Machine-learning estimates, not calculations

| crystal | method | remark | work of separation [J m-2] |
|---|---|---|---|
| YGa2(11-20) on top of TaGe2(10-11) | surrogate r2SCAN+rVV10 | - | 2.45 |
| TaN(10-11) (P-6m2) on top of TiO2(101) (I41/amd) | surrogate r2SCAN+rVV10 | this method failed a lab check: work of separation | 2.79 |
| P212121 As2O5(101) on R-3c InF3(0001) | surrogate r2SCAN+rVV10 | - | 0.56 |
| Pmn21 WTe2(001) on Imma BaAg2(011) | surrogate r2SCAN+rVV10 | - | 0.79 |
| SnO(001) on top of Si3Ge(112) [diamond structure (110)] | surrogate r2SCAN+rVV10 | - | 0.87 |
| NiAl(110) on top of NbAs(001) | surrogate r2SCAN+rVV10 | - | 3.89 |
| SrAg5(11-21) on top of rhombohedral Al2O3(0001) | surrogate r2SCAN+rVV10 | this method failed a lab check: work of separation | 1.55 |
| Ba2BiSbO6(01-12) on top of RbSmO2(0001) | surrogate r2SCAN+rVV10 | - | 0.78 |
| Fm-3m Co2FeGa(100) on Fm-3m Li2O(111) | surrogate r2SCAN+rVV10 | this method failed a lab check: work of separation | 1.03 |
| AlTi4N3(0001) on top of Rh2P(100) | surrogate r2SCAN+rVV10 | - | 6.09 |
| ScSe(100) on top of Ta2Se(001) | surrogate r2SCAN+rVV10 | - | 0.46 |
| Pb(001) on V2C(111) (ζ-Fe2N structure) | surrogate r2SCAN+rVV10 | this method has passed no lab check, and failed one on pairs that react | 1.97 |
| Sn(110) on top of TiRe(110) | surrogate r2SCAN+rVV10 | - | 3.29 |
| MoO3(100) on top of CaGeN2(001) | surrogate r2SCAN+rVV10 | - | 2.28 |
| Pd(001) deposited on Sn-ended SrSnO3(010) | surrogate r2SCAN+rVV10 | this method failed a lab check: a work of adhesion's change between two substrates | 1.87 |
| Nb2AlC(0001) on top of Hf(0001) | surrogate r2SCAN+rVV10 | - | 4.89 |